Ba$_{7}$Ta$_{6}$O$_{21}$ in R-3m
functional: ML-r2SCAN+rVV10
electronic DOS g(E$_{F}$): 0.128 per eV per atom

Ag$_{2}$HgSiTe$_{4}$ in I-4
functional: ML-r2SCAN+rVV10 and r2SCAN
maximum thin-film energy harvesting figure of merit: 0.86 GPa

SrHfGa2As2Ru2 in I4mm
functional: ML-DFT (r2SCAN)
vibrational free energy F$_{vib}$ at T = 298 K: -28 meV atom⁻¹

RbBaScSi3O9 in P21/c
functional: ML-r2SCAN + spin-orbit coupling
hole-band spin splitting: 0.00 meV

SrFeSe2 in C2/c
functional: ML-r2SCAN+rVV10
gravimetric heat capacity at constant volume (298 K): 0.318 J g⁻¹ K⁻¹

MgTiF$_{6}$ in P-1
functional: ML-r2SCAN shifted to the HSE06 gap
direct absorption onset at α = 1 μm⁻¹: 6.85 eV

C12H14AgN7O3 in C2/c
functional: ML-r2SCAN + spin-orbit coupling
r2SCAN-calculated gap including spin-orbit effects: 2.30 eV

Sr$_{2}$Mg$_{17}$ in R-3m
functional: ML-r2SCAN+rVV10
Young's modulus (Y): 60 GPa